Output of a DFT surrogate for possibly hypothetical materials

When Ni6IrGa6Si2 in R3 is calculated with ML-DFT (r2SCAN), the bulk modulus B is 171 GPa.